These calculated values have been blurred a little, so none is exact

With approximate HSE06, we obtain for a missing Ga atom in wurtzite GaN a E(-2/-3) − E_VBM of 1.95 eV.
With approximate HSE06, we obtain for an interstitial C atom and the C_i defect on neighbouring sites in 4H-SiC a +1/0 thermodynamic level (from VBM) of 0.17 eV.
Calculations on Sr substituting for Hf and the O monovacancy on neighbouring sites in HfZrO4 [Pc] (an ordered alloy) with approximate HSE06 yield a ε(0/-1) measured down from the conduction band edge of 1.21 eV.
With approximate r2SCAN, we obtain for the As interstitial with charge -1 in Al2O3 (θ-phase) a diffusion barrier (along [0 1 0]) of 0.76 eV.
Calculations on B on Si's site next to N on O's site in α-quartz SiO2 with approximate HSE06 yield a transition level above valence band (0/-1) of 3.34 eV.
Calculations on titanium in place of one hafnium atom beside substitutional aluminum on the hafnium sublattice in monoclinic HfO2 with approximate HSE06 (remark: the host may rearrange around Al_Hf–Ti_Hf(+1)) yield a ε(+1/0) − E_V of 0.5 eV.
Calculations on the nearest-neighbour configuration of a vacancy on the Al sublattice and one C atom in place of a host N atom in wurtzite AlN [P63mc] with approximate HSE06 (remark: C_N–v_Al(0) can rearrange into a lower defect; C_N–v_Al can rearrange into a lower defect; v_Al can rearrange into a lower defect) yield a neutral complex dissociation energy of 2.25 eV.
Calculations on Al substituting for Zr next to Sc in place of one Zr atom in monoclinic ZrO2 [P21/c] with approximate HSE06 (remark: the host may rearrange around Al_Zr–Sc_Zr(0)) yield a binding energy (positive if they attract) (Al_Zr(0) + Sc_Zr(0) → Al_Zr–Sc_Zr(0)) of 0.97 eV.